According to ML-r2SCAN+U, FeGeF7 (P42/mmc) has a conduction-band effective mass of 20.4 m₀.